Rough figures, taken from calculations and perturbed at random.

The approximate HSE06 value of the shift in band alignment of Al0.25Ga0.75As with respect to GaAs for Sb substituting for As at the Al0.25Ga0.75As/GaAs(001) heterointerface (incorporated dose: 1.56x10^14 at/cm2) is 0.0 eV.
Property: shift in band alignment of AlN with respect to GaN; system: AlN on GaN(0001) with H incorporated interstitially at the interface (incorporated dose: 2.85x10^14 at/cm2); approximate r2SCAN value: -0.2 eV.
The shift in band alignment of Al0.25Ga0.75As with respect to GaAs obtained with approximate HSE06 for B in place of Al or Ga at the interface of Al0.25Ga0.75As on GaAs(001) (1.56×10¹⁴ per cm²) is about 0.0 eV.
Approximate r2SCAN puts the band offset shift (Si0.5Ge0.5 − Si) for N replacing Ge or Si at the interface between Si0.5Ge0.5 and the Si(110) substrate (incorporated dose: 1.19x10^14 at/cm2) (remark: another sort of site lies lower; the alloy is an ordered stand-in) at -0.01 eV.
Applied to Ga- or In-site Sc at the In0.25Ga0.75N-on-GaN(0001) interface (incorporated dose: 0.95x10^14 at/cm2) (remark: a nearly equal site gives another shift), approximate r2SCAN gives the shift in band alignment of In0.25Ga0.75N with respect to GaN as 0.03 eV.
We report the approximate r2SCAN band offset shift (Si0.5Ge0.5 − Si) for Sn in place of Ge or Si at the interface of Si0.5Ge0.5 on Si(110) (0.6×10¹⁴ per cm²) (remark: the alloy is an ordered stand-in) as about 0.0 eV.
The predicted band offset shift (Ge − Si0.25Ge0.75) for Pb in place of Ge or Si at the interface of Ge on Si0.25Ge0.75(001) (1.59×10¹⁴ per cm²) (remark: the alloy is an ordered stand-in), using approximate r2SCAN, is about 0.0 eV.
Evaluating the band offset shift (Si0.5Ge0.5 − Si) for Sn replacing Ge or Si at the interface between Si0.5Ge0.5 and the Si(111) substrate (incorporated dose: 0.65x10^14 at/cm2) (remark: the alloy is an ordered stand-in) with approximate r2SCAN gives about -0.01 eV.
For the shift in band alignment of InAs with respect to GaSb for N substituting for Sb at the InAs/GaSb(001) heterointerface (incorporated dose: 0.66x10^14 at/cm2), the approximate r2SCAN value is 0.0 eV.
Within the approximate r2SCAN approximation, the shift in band alignment of In0.25Ga0.75N with respect to GaN for Ga- or In-site Cd at the In0.25Ga0.75N-on-GaN(0001) interface (incorporated dose: 2.85x10^14 at/cm2) (remark: a nearly equal site gives another shift) takes the value 0.2 eV.
What does approximate r2SCAN give for the band offset shift (Si − Si0.75Ge0.25) of Pb in place of Ge or Si at the interface of Si on Si0.75Ge0.25(001) (1.66×10¹⁴ per cm²) (remark: the alloy is an ordered stand-in)? about 0.00 eV.
Our approximate r2SCAN estimate of the shift in band alignment of AlN with respect to GaN for Al- or Ga-site B at the AlN-on-GaN(0001) interface (incorporated dose: 0.71x10^14 at/cm2) is 0.03 eV.
Approximate r2SCAN shift in band alignment of In0.5Ga0.5As with respect to InP for As- or P-site Sb at the In0.5Ga0.5As-on-InP(001) interface (incorporated dose: 1.43x10^14 at/cm2): 0.0 eV.
